Machine-learning estimates, not calculations

Li(110) (Im-3m) deposited on W(110) (Pm-3n); ML-predicted r2SCAN+rVV10; work of interfacial separation: 2.4 J/m2
NbAu2(10-10) (P6/mmm) deposited on Ti2GaC(0001) (P63/mmc); ML-predicted r2SCAN+rVV10; work of interfacial separation: 4.4 J/m2
Co2FeAl(110) (Fm-3m) deposited on FeNi3(110) (Pm-3m); ML-predicted r2SCAN+rVV10; work of interfacial separation: 4.2 J/m2
ScGe(010) (Cmcm) deposited on Ni3Sn4(100) (C2/m); ML-predicted r2SCAN+rVV10; work of interfacial separation: 2.5 J/m2